Machine-learning estimates for materials that may not exist.

BN [P63mc], F on N's site, in the growth that favours it most | ML-r2SCAN with HSE06 band edges (remark: further charges may be stable) | formation energy ΔE_f with the Fermi level at the center of the bandgap 5.6 eV
PrBi₂O₄Cl [No. 123], Mg atom occupying a Pr lattice site (Mg_Pr), at the allowed chemical potentials that minimize its formation energy | ML-r2SCAN with HSE06 band edges (remark: further charges may be stable) | formation energy ΔE_f with the Fermi level at the center of the bandgap 1.8 eV
MgZnSi2As4 [I-4], interstitial H | an ML model of the study of a defect (r2SCAN, against HSE06's band edges) (remark: further charges may be stable) | E_f(defect) at E_F = (E_V + E_C)/2 for the most favorable chemical potentials 1.7 eV
Tl₂HfS₃ [No. 11], interstitial Tl (Tlᵢ), at the allowed chemical potentials that minimize its formation energy | ML-r2SCAN+rVV10 with HSE06 band edges (remark: further charges may be stable) | formation energy ΔE_f with the Fermi level at the center of the bandgap 1.4 eV